Surrogate-model predictions

Crystal; Symmetry; System; Method; Binding energy (Fermi level at mid-gap) [eV]
4H-SiC; P63mc; nearest-neighbor pair of an O_i interstitial and a Sc_Si substitution; ML-estimated HSE06; 0.73